# ML estimates for real and hypothetical materials (not first-principles results)

Compound	Space group	System	Functional	Remark	Result
Os3Zr on amorphous HfO2 with 4.5 O/nm² between them	-	-	ML-r2SCAN meta-GGA	a learned potential made the glass; this method failed a lab check	effective work function 4.30 eV
La2Ti3Ga	Imm2, orthorhombic	-	ML-r2SCAN meta-GGA	-	estimated band gap 0.00 eV
LaPd3Sr4	P4/mmm	(100) surface	ML-r2SCAN meta-GGA	-	work function 2.75 eV
K2HoF5	Pnma, orthorhombic	(101)-oriented surface	ML-r2SCAN meta-GGA	4f levels left out	ionization potential 7.27 eV
Ia-3 Mg3P2(110) on Fm-3m ThP(100)	-	-	ML-r2SCAN+rVV10	this method failed a lab check	work of separation 1.14 J/m²
Ge4Se3S	R3m	(01-15) surface	ML-r2SCAN meta-GGA	-	surface energy 0.23 J/m²
La2UO6	P212121, orthorhombic	at 300 K	ML-r2SCAN meta-GGA	-	isotopically pure lattice thermal conductivity 2.28 W/(m K)
SrGe2P2	P42mc	-	ML-r2SCAN meta-GGA	without LO-TO splitting	top optical phonon 368 cm⁻¹
Yb2NiMnO6	C2/m	-	ML-r2SCAN+U	-	estimated band gap 0.12 eV
R-3m Cs2O(0001) on Immm CsS(011)	-	-	ML-r2SCAN+rVV10 with HSE06 band edges	-	valence offset (film less substrate) 0.86 eV
defect pyrochlore RbNiCrF6	Imma, orthorhombic	-	ML-HSE06 hybrid DFT	-	electronic permittivity 2.26
GaInN2	Pmc21, orthorhombic	In and Ga on each other's sites, charge: 0	ML-r2SCAN meta-GGA	-	energy to exchange two nearby atoms -0.07 eV
PtZn on c-BN(110)	-	-	ML-r2SCAN meta-GGA	-	interface energy 3.94 J/m²
NpHICl	R3m, rhombohedral	(11-23)-oriented surface	ML-r2SCAN+rVV10	-	surface energy 0.39 J/m²
monolayer antimonene on Ag(110)	-	-	ML-r2SCAN+rVV10	-	unrelaxed work of separation 0.91 J/m²
MnTl2GeAs4O16	I-4m2, tetragonal	-	ML-HSE06 hybrid DFT	-	estimated band gap 2.05 eV
Al6Sn3Ge3Pd5	Amm2, orthorhombic	(110)-oriented surface	an ML model of the study of adsorption in HSE06 (starting from r2SCAN's structures)	-	adsorption energy of CO by HSE06 -0.64 eV
SrZr0.75Sn0.25O3/AgTaO3, coherently strained to (001)-oriented LaScO3	-	-	an ML model of a dielectric-dependent hybrid + SOC	this method failed a lab check	electron barrier from the first layer into the second -1.99 eV
La2Ni3 on a ZnTe(001) substrate	-	-	ML-r2SCAN with HSE06 band edges	this method failed a lab check	electron barrier 0.55 eV
ZrSc7N8	Fm-3m, cubic	-	ML-r2SCAN meta-GGA	-	resistivity at 300 K 12.8 μΩ cm
Fm-3m YP(100) on P-3m1 La2O3(01-11)	-	-	ML-r2SCAN+rVV10 with HSE06 band edges	this method failed a lab check	electron barrier 2.12 eV
Zn5Te4Se	P3m1, trigonal	at 300 K	ML-r2SCAN+rVV10	-	isotopically pure lattice thermal conductivity 9.5 W/(m K)
RhGa on ZnO(0001)	-	-	ML-r2SCAN with HSE06 band edges	this method failed a lab check	electron barrier -0.13 eV
Cs8Li4Ag3AsP2O12	Pmma, orthorhombic	-	ML-r2SCAN meta-GGA	without LO-TO splitting	top optical phonon 1031 cm⁻¹
PbSe(110) [Fm-3m] on an AuZn(110) [Pm-3m] substrate, coincidence cell 3	-	-	ML-r2SCAN+rVV10	this method failed a lab check	work of separation 1.08 J/m²
amorphous Ga2O3-GeO2-La2O3-WO3 (molar ratio 31.4:33.6:14.6:20.4)	-	-	ML-r2SCAN+rVV10	a learned potential made the glass	Young's modulus 71 GPa
Ag2InGaS2Se2	Cmc21, orthorhombic	-	ML-r2SCAN and r2SCAN+rVV10	-	electronic permittivity 7.14
Ge5AlSn2	I4/mcm, tetragonal	-	ML-r2SCAN meta-GGA	-	mean linear thermal expansion at 300 K 10.3 ppm/K
Al2Be3	Cmcm, orthorhombic	(150)-oriented surface	ML-r2SCAN meta-GGA	-	work function 4.37 eV
CdPuO4	Cmmm	(130) surface	ML-r2SCAN+rVV10	-	surface energy 0.87 J/m²
MgNiB2Pt	C2/c, monoclinic	(001)-oriented surface	ML-r2SCAN meta-GGA	-	work function 4.12 eV
LiCd3Be7BN8	P3m1, trigonal	-	ML-HSE06 hybrid DFT	-	estimated band gap 2.11 eV